Mg0.0625Cd0.0625Zn0.875O/GaN, strained to GaN (0001) by ML-HSE06 with spin–orbit coupling (remark: this method failed a lab check) → valence-band offset (Mg0.0625Cd0.0625Zn0.875O minus GaN) 0.09 eV
Al0.9375In0.0625N/In0.0625Al0.375Ga0.5625N, strained to GaN (0001) by ML-HSE06 with spin–orbit coupling (remark: this method failed a lab check) → valence-band offset (In0.0625Al0.9375N minus In0.0625Al0.375Ga0.5625N) -0.35 eV
ZnSe0.5625S0.4375/Ga0.125Al0.875As, strained to GaAs0.9375Sb0.0625 (001) by ML-HSE06 with spin–orbit coupling (remark: this method failed a lab check) → valence-band offset (ZnS0.4375Se0.5625 minus Al0.875Ga0.125As) -0.66 eV
Ge/Al0.875In0.125As, strained to GaAs0.1875P0.8125 (001) by ML-HSE06 with spin–orbit coupling (remark: this method failed a lab check) → valence-band offset (Ge minus In0.125Al0.875As) 1.11 eV
In0.25Ga0.75As0.75Sb0.25/GaAs on In0.375Al0.625P(001) by ML-HSE06 with spin–orbit coupling (remark: this method failed a lab check) → valence-band offset (In0.25Ga0.75As0.75Sb0.25 minus GaAs) 0.51 eV
Ga0.125In0.875As/In0.625Ga0.375As0.5P0.5, strained to GaAs (001) by ML-HSE06 with spin–orbit coupling (remark: this method failed a lab check) → valence-band offset (In0.875Ga0.125As minus In0.625Ga0.375As0.5P0.5) 0.37 eV
Si0.8125Ge0.15625Sn0.03125/Ge0.59375Si0.40625, strained to Ge (110) by ML-HSE06 with spin–orbit coupling (remark: this method failed a lab check) → valence-band offset (Si0.8125Ge0.15625Sn0.03125 minus Si0.40625Ge0.59375) -0.19 eV
GaP0.75As0.25/InP, strained to GaP (110) by ML-HSE06 with spin–orbit coupling (remark: this method failed a lab check) → valence-band offset (GaAs0.25P0.75 minus InP) -0.32 eV
Cd0.8125Zn0.1875Se/Cd0.25Mg0.75S0.6875Se0.3125, strained to InP (001) by ML-HSE06 with spin–orbit coupling (remark: this method failed a lab check) → valence-band offset (Zn0.1875Cd0.8125Se minus Cd0.25Mg0.75S0.6875Se0.3125) 0.89 eV
Ga0.5In0.5As/In0.6875Al0.125Ga0.1875P, strained to InP (001) by ML-HSE06 with spin–orbit coupling (remark: this method failed a lab check) → valence-band offset (In0.5Ga0.5As minus In0.6875Al0.125Ga0.1875P) 0.39 eV
In0.1875Ga0.8125As0.5625Sb0.4375/Al0.8125Ga0.1875As0.6875P0.3125, strained to AlAs0.75Sb0.25 (001) by ML-HSE06 with spin–orbit coupling (remark: this method failed a lab check) → valence-band offset (In0.1875Ga0.8125As0.5625Sb0.4375 minus Al0.8125Ga0.1875As0.6875P0.3125) 0.96 eV
Ga0.9375Al0.0625As/ZnTe0.3125Se0.6875, strained to GaAs (001) by ML-HSE06 with spin–orbit coupling (remark: this method failed a lab check) → valence-band offset (Al0.0625Ga0.9375As minus ZnSe0.6875Te0.3125) 0.31 eV